Crystal  Symmetry  Case  Functional  Remark  Result
GaAs0.5625Sb0.4375/Al0.5625Ga0.4375As0.125Sb0.875 on InAs(001)  -  -  ML-HSE06+SOC  this method failed a lab check  electron barrier from the first layer into the second 0.9 eV
CoSi2(110)/1L-MoTe2  -  -  ML-r2SCAN+rVV10  -  unrelaxed work of separation 0.8 J/m²
AgMgGaTe3  No. 8  silver on the magnesium site  ML-r2SCAN+rVV10 with HSE06 band edges  further charges may be stable  transition level above valence band (0/-1) 0.1 eV
AuGeF6  No. 2  -  ML-r2SCAN+rVV10  -  hole mass 21 m_e
a-Hf0.6Ti0.4O2 on 4H-SiC  -  -  ML-r2SCAN with hybrid band edges  a learned potential made the glass; this method failed a lab check  electron barrier 0.1 eV
K2V8O21  C2/m  -  ML-r²SCAN  -  static permittivity 34
InPmSnO5  No. 14  -  ML-r2SCAN+rVV10  4f levels left out  estimated band gap 2.5 eV
AuIrF6  No. 2  -  ML-r²SCAN  -  hole mass 3 m_e
amorphous Al52As48 oxide  -  -  ML-HSE06  a learned potential made the glass  estimated gap with tail states 4.8 eV
Li3MnMg2O6  No. 2  -  ML-r²SCAN  -  bulk modulus 118 GPa
amorphous Nb19.1Zr5.3Ta5O70.7  -  -  ML-r2SCAN with HSE06's shift  a learned potential made the glass; this method failed a lab check  estimated Tauc gap 4.2 eV
Ca(111) deposited on SnO2-terminated BaSnO3(001)  -  -  ML-r2SCAN+rVV10 with HSE06 band edges  -  electron barrier -0.7 eV
Sc2In3Ge3Te8  No. 148  -  ML-r²SCAN  -  resistivity at 300 K 142 μΩ cm
BaAg2SnSe4  No. 23  -  ML-r²SCAN  -  hole mass 0.4 m_e
InSe  P63/mmc  interstitial Mg  an ML model of the study of a defect (r2SCAN+rVV10, against HSE06's band edges)  further charges may be stable  defect's formation energy in mid-gap, under the growth that favours it 0.9 eV
BaCr2Te4  No. 166  (10-14)-oriented surface  ML-r²SCAN  -  surface energy 0.3 J/m²
Sr3Ag  No. 62  -  ML-r2SCAN, from the Fermi surface  -  mean plasma frequency 2.0 eV
NaCd2  P6/mmm  -  ML-r²SCAN  -  shear modulus 14 GPa
amorphous As60Ge15Si25  -  -  ML-r2SCAN+rVV10  a learned potential made the glass  Young's modulus 53 GPa
tetragonal YB4(001) grown on orthorhombic Cu3Sn(001)  -  -  ML-r2SCAN+rVV10  this method failed a lab check  work of separation 2.6 J/m²
crystalline PtC on a-ZrO2, with 4.5 interfacial O atoms per nm²  -  -  ML-r²SCAN  a learned potential made the glass; this method failed a lab check  effective work function 4.8 eV
amorphous arsenic-antimony-selenium (36 at.% As, 38 at.% Sb and 26 at.% Se)  -  -  ML-r2SCAN+D3  a learned potential made the glass  estimated gap without tail states 1.1 eV
ThZnCr2Os2  Fd-3m  -  ML-r²SCAN  without LO-TO splitting  top optical phonon 273 cm⁻¹
gallium phosphate  No. 2  -  ML-r²SCAN  -  energy of formation -2.3 eV per atom